These calculated values have been blurred a little, so none is exact

Sc2O3, As interstitial [+5], bixbyite
functional: approximate r2SCAN
remark: r2SCAN's barrier changed by -0.57 eV from the smaller supercell to the larger, so it may not be converged in the cell's size
migration enthalpy (in all three dimensions): 1.64 eV